Calculated results with some random noise added

formula & symmetry & case & functional & remark & pair binding energy ((N_O–Sc_Hf)³⁺ from N_O⁴⁺ + Sc_Hf¹⁻, energy cost of separating the pair) [eV] \\
\hline
monoclinic HfO2 & P2_1/c, No. 14 & Sc–N complex (Sc_Hf–N_O) & approximate HSE06 & N_O–Sc_Hf(+3) has rearranged away from the named sites & 1.52 \\